Estimates from a network trained on simulations for materials that may not exist

Q: What does ML-r2SCAN meta-GGA give for LaPt₂Al₂ (P4/nmm)?
A: The 633 nm reflectance is 59.1 %.

Q: What does ML-r2SCAN meta-GGA give for Ba₄NbAl₃CoGe₂ (Pmm2)?
A: The 633 nm reflectance is 45.9 %.

Task: estimate the ML-r2SCAN meta-GGA result for Pd₄PtAl₂ (Cmmm).
Answer: 633 nm reflectance 60.4 %

Task: estimate the ML-r2SCAN meta-GGA result for Fe₂Ir₅Pt (Pbam).
Answer: 633 nm reflectance 71.5 %

Task: estimate the ML-r2SCAN meta-GGA result for LaRh2Zn3 (P6/mmm).
Answer: 633 nm reflectance 55.5 %

Q: What does ML-r2SCAN meta-GGA give for AlYNi₂ (Amm2)?
A: The 633 nm reflectance is 59.3 %.

Task: estimate the ML-r2SCAN meta-GGA result for BaCa₆In₄Cu₅As₂Au₃ (Imm2).
Answer: 633 nm reflectance 49.4 %

Q: What does ML-r2SCAN meta-GGA give for BaCu8In4 (I4/mmm)?
A: The 633 nm reflectance is 68.7 %.

Task: estimate the ML-r2SCAN meta-GGA result for LaRu₅Si₂ (Immm).
Answer: 633 nm reflectance 60.7 %

Q: What does ML-r2SCAN meta-GGA give for Sc3SnAs4 (Cmmm)?
A: The 633 nm reflectance is 42.8 %.

Task: estimate the ML-r2SCAN+rVV10 result for Sr2LaPd3Sn4 (P-4m2).
Answer: 633 nm reflectance 56.7 %

Q: What does ML-r2SCAN meta-GGA give for Sr₃Yb₂Mg₅Tl₃Pd₂ (P4/mmm)?
A: The 633 nm reflectance is 64.9 %.

Q: What does ML-r2SCAN meta-GGA give for ZrSiIr₄Cu₂ (P4/mmm)?
A: The 633 nm reflectance is 50.2 %.

Q: What does ML-r2SCAN meta-GGA give for MoSc3Zr2 (P4/mmm)?
A: The 633 nm reflectance is 55.8 %.

Task: estimate the ML-r2SCAN meta-GGA result for Y₅Hf₄In₂Si₂Ag₅ (P6̄m2).
Answer: 633 nm reflectance 52.2 %

Task: estimate the ML-r2SCAN meta-GGA result for Zn₁₄Ta₁₃S₁₅ (P4̄m2).
Answer: 633 nm reflectance 43.7 %